* chalcopyrite MgSb2Sn: ML-r²SCAN+rVV10 estimated gap slope with log volume -5.1 eV